Estimates for ideal, clean interfaces

Compound  Method  Remark  Interfacial work of separation [J/m^2]
cubic NbO(110)/cubic Cs2ZrCl6(110) interface  estimated r2SCAN+rVV10  this method failed a lab check: work of separation  0.71